Output of a DFT surrogate for known or invented materials:

With ML-DFT-r2SCAN, we obtain for NbTaCo [Fddd, orthorhombic] an interband contribution to ε2 at 5 eV of 12.9.

Calculations on La₂Ni₅Ge₃ [Ibam, orthorhombic] with ML-DFT-r2SCAN yield an interband contribution to ε2 at 5 eV of 7.99.

Calculations on Sc6ZnMg [P4/mmm] with ML-DFT-r2SCAN yield an interband contribution to ε2 at 5 eV of 5.12.

With ML-DFT-r2SCAN, we obtain for Y₆C₂NiSe₃ [C2/m, monoclinic] an interband contribution to ε2 at 5 eV of 7.70.

Calculations on ScAu₃ [P6₃/mmc, hexagonal] with ML-DFT-r2SCAN yield an interband contribution to ε2 at 5 eV of 8.38.

Calculations on ZrMgPd₄Zn₂ [I4mm, tetragonal] with ML-DFT-r2SCAN yield an interband contribution to ε2 at 5 eV of 7.41.

With ML-DFT-r2SCAN, we obtain for CuSnSiLa [F4̄3m, cubic] an interband contribution to ε2 at 5 eV of 8.42.

Calculations on Al₆Ag₃Bi₃Pd₇Pt₂₇ [P4₂/m, tetragonal] with ML-DFT-r2SCAN yield an interband contribution to ε2 at 5 eV of 6.08.

Calculations on Sr₅V₃SbS [P6₃mc, hexagonal] with ML-DFT-r2SCAN yield an interband contribution to ε2 at 5 eV of 4.04.

With ML-DFT-r2SCAN, we obtain for La₂Ga₈Ti [C2/m, monoclinic] an interband contribution to ε2 at 5 eV of 8.32.

With ML-r2SCAN+rVV10, we obtain for La₃As₂Se [Immm, orthorhombic] an interband contribution to ε2 at 5 eV of 7.48.

With ML-DFT-r2SCAN, we obtain for La4SiO3 [P2/c] an interband contribution to ε2 at 5 eV of 4.38.

With ML-DFT-r2SCAN, we obtain for TiCoNi2Ge2 [Amm2] an interband contribution to ε2 at 5 eV of 10.0.

With ML-DFT-r2SCAN, we obtain for PdCuZn₃ [I4mm, tetragonal] an interband contribution to ε2 at 5 eV of 5.94.

Calculations on Mg₂Rh₁₂Ge₇ [P6̄, hexagonal] with ML-DFT-r2SCAN yield an interband contribution to ε2 at 5 eV of 8.17.

With ML-DFT-r2SCAN, we obtain for Sc₂Mg₅Zr [I4/mmm, tetragonal] an interband contribution to ε2 at 5 eV of 5.24.